Surrogate-model predictions

ML-predicted HSE06 gives La migration by the vacancy mechanism in MgO [Fm-3m] (rock-salt, on Mg's site, paired with a vacancy of Mg, charge -1) a migration barrier of 3.08 eV.
estimated HSE06 gives tantalum substituting for gallium beside an antimony atom occupying a gallium site in zinc-blende GaAs [F-43m] an energy lowering upon pairing, Sb_Ga(+2) + Ta_Ga(+2) → Sb_Ga–Ta_Ga(+4) of -1.09 eV.
ML-predicted HSE06 gives a single Zn atom replacing Al and one F atom in place of a host O atom on neighbouring sites in theta-Al2O3 a binding energy when E_F lies at the valence band's top of -0.01 eV.
ML-predicted HSE06 predicts that P on the O site next to a Zn_Y substitution in bixbyite Y2O3 has a binding energy for E_F pinned at the conduction band's bottom of 0.21 eV.
ML-HSE06 gives a complex of a magnesium atom occupying a beryllium site and tantalum at a beryllium site in wurtzite BeO a binding energy (positive if they attract) (Mg_Be(0) + Ta_Be(+1) → Mg_Be–Ta_Be(+1)) of 0.29 eV.
ML-predicted HSE06 predicts that one Be atom in place of a host Si atom in the first coordination shell of one P atom in place of a host Si atom in hafnon, HfSiO4 (remark: shallow levels aren't counted) has a thermodynamic charge transition level (0/-1) from the valence band of 1.41 eV.
ML-predicted HSE06 gives the first-neighbour pair formed by S on the O sublattice and the Ge-on-Zr substitution in monoclinic ZrO2 (remark: shallow levels aren't counted) a transition level above valence band (+2/0) of 2 eV.
estimated HSE06 gives a complex of C replacing a B atom and a Sr_B substitution in c-BN a pair binding energy at total charge +1 of 0.9 eV.
surrogate HSE06 predicts that the Sc_Si-Zr_Si pair in α-quartz SiO2 has an energy released by the reaction Sc_Si(0) + Zr_Si(0) → Sc_Si–Zr_Si(0) of 0.32 eV.
ML-HSE06 gives the N_Sb-Cu_i complex in zinc-blende GaSb a E_B (neutral) of 0.32 eV.
surrogate HSE06 predicts that Zn replacing an Al atom next to a Fe_i interstitial in wurtzite AlN (remark: shallow levels aren't counted) has a ε(0/-1) above the valence band maximum of 4.12 eV.
surrogate HSE06 predicts that Ga substituting for C with one H atom in an interstitial position as its nearest neighbour in 3C-SiC [F-43m] (remark: shallow levels aren't counted) has a thermodynamic charge transition level (+1/0) from the valence band of 0.58 eV.
estimated HSE06 predicts that a nearest-neighbor pair of Zr in place of one Zn atom and a Nb_Zn substitution in InGaZnO4 [P2/m] (an ordered alloy) (remark: shallow levels aren't counted) has a +3/+2 level relative to the VBM of 2.86 eV.
ML-HSE06 gives diffusing Mn interstitials in the +1 charge state in Ge (diamond-cubic) a migration energy of 0.39 eV.
ML-r2SCAN gives C migration by the interstitial mechanism in La2O3 [P-3m1] (hexagonal, charge 0) a migration enthalpy of 1.63 eV.
ML-HSE06 predicts that the Mo interstitial, q = +4 in rutile GeO2 has a long-range migration barrier of 1.85 eV.
ML-HSE06 predicts that substitutional Ge on the Si site as a nearest neighbour of the Zr monovacancy in ZrSiO4 [I41/amd] (remark: shallow levels aren't counted) has a ε(0/-2) − E_V of 1.66 eV.
surrogate HSE06 predicts that substitutional C on the Si site directly beside an interstitial Mn atom in orthorhombic Si2N2O has a binding energy at E_F = the conduction band's bottom of 1.05 eV.
ML-predicted HSE06 gives a complex of one H atom in an interstitial position and interstitial Li at nearest-neighbour separation in wurtzite GaN [P63mc] a binding energy (positive if they attract) (H_i(-1) + Li_i(+1) → H_i–Li_i(0)) of 1.02 eV.
surrogate HSE06 gives the Be_Ga-Fe_i complex in zinc-blende GaP [F-43m] (remark: shallow levels aren't counted) a transition level above valence band (0/-1) of 1.67 eV.
estimated HSE06 predicts that Al on B's site next to Al on B's site in cubic BAs [F-43m] has a complex binding energy with E_F at the valence band's top of -0.14 eV.
ML-r2SCAN gives N hopping via vacancies in HfO2 [Pca21] (polar orthorhombic, on O's site, paired with a vacancy of O, charge -1) a diffusion barrier of 2.82 eV.
ML-predicted HSE06 gives the V_O-Be_i pair in ceria (CeO2) (remark: shallow levels aren't counted) a distance of the +4/+2 level below the conduction band of 1.39 eV.
estimated HSE06 gives an extra, interstitial Si atom beside a Li interstitial in silicon (remark: shallow levels aren't counted) a transition level above valence band (0/-1) of 0.88 eV.
surrogate HSE06 gives the nearest-neighbour configuration of the Se-on-S substitution and substitutional Be on the Zn site in zinc-blende ZnS [F-43m] a neutral-state association energy of 0.17 eV.
estimated HSE06 gives a single Be interstitial and the O_i defect on neighbouring sites in Hf0.5Zr0.5O2 in hafnia's polar orthorhombic form, with Hf and Zr in alternate (001) planes (remark: shallow levels aren't counted) a transition level above valence band (-2/-4) of 5.47 eV.
estimated HSE06 gives the 1NN complex of Mg substituting for In with S at a site normally held by As in In0.5Ga0.5As, with In and Ga in alternate (001) planes (the real alloy is mostly random) a binding energy, neutral complex from neutral partners of 1.18 eV.
ML-predicted HSE06 gives the nearest-neighbour configuration of interstitial Cu and P on the O sublattice in cubic Sc2O3 a stabilization energy of the pair in P_O(0) + Cu_i(+1) → P_O–Cu_i(+1) of 1.13 eV.
estimated HSE06 gives the nearest-neighbour configuration of Al on the Ca sublattice and interstitial Ni in fluorite CaF2 (remark: shallow levels aren't counted) a E(0/-1) − E_VBM of 8.6 eV.
estimated HSE06 predicts that the Zn_i defect with As at a site normally held by Zn as its nearest neighbour in wurtzite ZnO has a E_B (neutral) of 0.5 eV.
ML-HSE06 gives the Be_C-F_i complex in diamond a binding energy at E_F = mid-gap of 0.65 eV.
surrogate HSE06 gives Zn-site Fe with an adjacent Zn vacancy, q = -1 in zinc-blende ZnSe a migration barrier of 1.4 eV.